Predictions of a model fitted to DFT:

formula & functional & remark & formation energy per atom [eV per atom] \\
\hline
Co$_{81}$Zn$_{19}$ glass & ML-r²SCAN & a learned potential made the glass & 0.10 \\
amorphous In$_{2}$O$_{3}$-MgO-ZnO-GeO$_{2}$ (25 mol% In$_{2}$O$_{3}$, 20 mol% ZnO and 6.2 mol% GeO$_{2}$, balance MgO) & ML-r2SCAN+rVV10 & a learned potential made the glass & -2.11 \\
amorphous Zn75Ge25 oxide & ML-r2SCAN+rVV10 & a learned potential made the glass & -1.63 \\
amorphous Sb$_{17}$Se$_{39}$Si$_{44}$ & ML-r2SCAN+rVV10 & a learned potential made the glass & -0.12 \\
amorphous SiO$_{2}$-Al$_{2}$O$_{3}$-B$_{2}$O$_{3}$ (25.8 mol% Al$_{2}$O$_{3}$ and 6.6 mol% B$_{2}$O$_{3}$, balance SiO$_{2}$) & ML-r2SCAN+rVV10 & a learned potential made the glass & -2.98 \\
amorphous Si$_{0.79}$Sr$_{0.21}$O$_{x}$N$_{y}$ (N/(N+O) = 0.42) & ML-r2SCAN+rVV10 & a learned potential made the glass & -2.22 \\
amorphous Al$_{0.61}$La$_{0.25}$Y$_{0.14}$O$_{1.5}$ & ML-r2SCAN+rVV10 & a learned potential made the glass & -3.47 \\
amorphous Sn$_{0.74}$Hf$_{0.26}$O$_{2}$ & ML-r2SCAN+rVV10 & a learned potential made the glass & -2.24 \\
amorphous Ta$_{2}$O$_{5}$-Bi$_{2}$O$_{3}$-TiO$_{2}$ (27.8 mol% Bi$_{2}$O$_{3}$ and 26.1 mol% TiO$_{2}$, balance Ta$_{2}$O$_{5}$) & ML-r2SCAN+rVV10 & a learned potential made the glass & -2.66 \\
amorphous Sb35Se47Te18 & ML-r2SCAN+rVV10 & a learned potential made the glass & -0.12 \\
amorphous Sn82Ge11Zn7 oxide & ML-r2SCAN+rVV10 & a learned potential made the glass & -1.72 \\
amorphous Hf50Mg43Sr7 oxynitride with 6% N & ML-r2SCAN+rVV10 & a learned potential made the glass & -3.29 \\
amorphous As$_{8}$Ge$_{10}$Se$_{45}$Zn$_{37}$ & ML-r2SCAN+rVV10 & a learned potential made the glass & -0.46 \\
B$_{25}$Mo$_{14}$W$_{61}$ glass & ML-r²SCAN & a learned potential made the glass & 0.15 \\
amorphous B28H48N17C7 at 2.038 g/cm³ & ML-r2SCAN+rVV10 & a learned potential made the glass & -0.30 \\
amorphous As71Sr29 oxynitride with 19% N & ML-r2SCAN+rVV10 & a learned potential made the glass & -1.84 \\
amorphous Al$_{27}$Cr$_{51}$H$_{14}$N$_{8}$ (ρ = 2.060 g/cm³) & ML-r2SCAN+rVV10 & a learned potential made the glass & 0.10 \\
amorphous Al$_{17}$B$_{37}$Ga$_{11}$S$_{35}$ & ML-r2SCAN+rVV10 & a learned potential made the glass & -0.54 \\
amorphous Sb$_{29}$Se$_{51}$Te$_{20}$ & ML-r2SCAN+rVV10 & a learned potential made the glass & -0.09 \\
amorphous Ge oxynitride with 33% N & ML-r2SCAN+rVV10 & a learned potential made the glass & -1.17 \\
amorphous Si$_{0.85}$La$_{0.15}$O$_{x}$N$_{y}$ (N/(N+O) = 0.15) & ML-r2SCAN+rVV10 & a learned potential made the glass & -2.76 \\
amorphous La$_{0.71}$B$_{0.29}$O$_{x}$N$_{y}$ (N/(N+O) = 0.05) & ML-r2SCAN+rVV10 & a learned potential made the glass & -3.37 \\
amorphous Si62Ge29Al9 oxide & ML-r2SCAN+rVV10 & a learned potential made the glass & -2.61 \\
amorphous Si$_{0.89}$Ca$_{0.07}$Al$_{0.04}$O$_{x}$N$_{y}$ (N/(N+O) = 0.64) & ML-r2SCAN+rVV10 & a learned potential made the glass & -1.72 \\